None of the values below was calculated or measured; each is a machine-learned estimate of what the named method would yield. Some random noise has been added.

In this work, the interstitial trapping energy (energy before capture minus energy after, neutral charge states throughout) for the N_i defect held at a dopant-vacancy complex of composition S3V in germanium at the ML-HSE06 level is 1.5 eV.
The defect-defect binding energy that ML-HSE06 assigns to the nearest-neighbour configuration of Nb occupying one Ge site and Au at a site normally held by Si in SiGe, ordered as zinc blende (the real alloy is random) (remark: all defects neutral) is 1.86 eV.
Next is Pt at a site normally held by Ge adjacent to Sr at a site normally held by Si in SiGe, where ML-HSE06 puts the pairing energy (isolated neutral defects minus neutral pair, positive if bound) at about 1.86 eV.
ML-HSE06 puts the capture energy (drop in energy on adding one neutral interstitial to the neutral cluster) for a single C interstitial trapped by a dopant-vacancy complex of composition N3V in Ge at 3.6 eV.
The table lists the ML-HSE06 sequential binding energy (energy with which the preformed neutral cluster holds one further neutral interstitial) for an extra vanadium atom between lattice sites trapped by a vacancy with four P on neighbouring lattice sites in silicon as about 2.2 eV.
What does ML-HSE06 give for the pair binding strength (energy by which the neutral pair lies below its separate neutral constituents) of the Ta-on-Ge substitution and Zr substituting for Ge in adjacent positions in the SiGe, ordered as zinc blende (the real alloy is random) lattice? about 1.10 eV.
System: SiGe, ordered as zinc blende (the real alloy is random) with one B atom in place of a host Ge atom sitting right next to one C atom in an interstitial position; functional: ML-HSE06; defect binding energy (pair and separate parts all uncharged, positive means bound): 1.9 eV.
As for the nearest-neighbour pair of the Cl interstitial and the O interstitial in Si, the pair dissociation energy (energy needed to split the neutral pair into isolated neutral defects) with ML-HSE06 comes out at 0.3 eV.
If you need the overall binding energy for a cluster of one Te and one Ga substituted next to a vacancy in Ge (Fd-3m) (remark: all defects neutral), ML-HSE06 gives 3.40 eV.
The ML-HSE06 interstitial trapping energy (energy before capture minus energy after, neutral charge states throughout) for one N atom in an interstitial position trapped by a single C2V defect in Si (Fd-3m) is 2.74 eV.
The short answer is that the ML-HSE06 incremental binding energy (separate cluster and interstitial minus the combined complex, all neutral) for a complex of one vacancy and two Zn on adjoining lattice sites in Si (Fd-3m) after capturing a single Pd interstitial is 3.13 eV.
